Task: estimate the ML-r2SCAN result for Y3Au3Sn8 (C2/m, no. 12).
Answer: ε″(633 nm) 28

Task: estimate the ML-r2SCAN with spin–orbit coupling result for Na4La9Np3Ag2O18 (P-1, no. 2).
Answer: k-linear spin-splitting coefficient of the valence band 0.000 eV Å

Task: estimate the ML-r2SCAN result for Li9Zn6CrNi4Sn11 (R-3, no. 148).
Answer: universal anisotropic index 0.3

Task: estimate the ML-r2SCAN result for AlPt3RhAu3 (C2/m, no. 12).
Answer: interband contribution to ε_2 at 1.5 eV 32

Q: What does ML-r2SCAN+rVV10 give for TlZnSnBr (R-3m)?
A: The atomic volume is 30 Å³ per atom.

Q: What does ML-r2SCAN+rVV10 give for La2GaP2S (C2/m, no. 12)?
A: The atomic volume is 24 Å³ per atom.

Q: What does ML-r2SCAN+U give for the (10-10) Ca2Ni4RhO8 surface (P-6, no. 174) (from the bulk band edges)?
A: The electron affinity χ is 4.3 eV.

Q: What does ML-r2SCAN shifted to the HSE06 gap with spin–orbit coupling give for Rb3LaBi2S6 (C2/m, no. 12)?
A: The estimated optical absorption onset relative to E_g is 0.22 eV.

Q: What does ML-r2SCAN+rVV10 give for Ca4BiP (P4/mmm, no. 123)?
A: The reflectivity for light of wavelength 650 nm is 21 %.

Task: estimate the ML-r2SCAN result for Ba2Zr3Pb2O11 (P42/mnm).
Answer: atomic volume 15 Å³ per atom

Task: estimate the ML-r2SCAN result for Ca6Cu2Sn7 (P4/mmm, no. 123).
Answer: smallest principal plasma frequency 1.8 eV

Q: What does ML-r2SCAN+rVV10 shifted to the HSE06 gap give for CsScPo2 (P63/mmc, no. 194)?
A: The static index of refraction (electronic only) is 2.9.

Q: What does ML-r2SCAN give for Sc2RuBi (P4/mmm)?
A: The g(E_F) is 0.39 per eV per atom.

Q: What does ML-r2SCAN+U give for LaWO4 (Cmmm, no. 65) (T = 300 K)?
A: The phonon frequency below which 50% of the heat is carried is 76 cm-1.

Task: estimate the ML-r2SCAN+rVV10 and r2SCAN result for Cd2LaAlS5 (Cmc21, no. 36).
Answer: ν of the strongest IR band 310 cm-1

Q: What does ML-r2SCAN+rVV10 shifted to the HSE06 gap give for InI2 (Pnna, no. 52)?
A: The 589 nm birefringence is 0.09.